Formula; Symmetry; Method; Highest plasma frequency [eV]
CrTa2Te4; C222_1; ML-r2SCAN; 1.48
Pt2HfIn; P4/mmm; ML-r2SCAN; 5.85
LaZnO2; P4mm; ML-r2SCAN; 3.90
Sr2MnPd2; Immm; ML-r2SCAN; 3.82
MnRuPt3; Cmcm; ML-r2SCAN; 3.71
La3Al2Ag4; C2/m; ML-r2SCAN; 3.44
Y2Zr2Cu3Ag3Sn2; P-1; ML-r2SCAN; 2.79
MnRhNi6; P4/mmm; ML-r2SCAN; 5.71
Ba2Rh4IrB4; Fmmm; ML-r2SCAN; 3.35
Pd2In13; P-1; ML-r2SCAN; 6.01
Ni2In9; P2_1/c; ML-r2SCAN; 5.04
Zn3Fe4Co9B8; P6/mmm; ML-r2SCAN; 2.73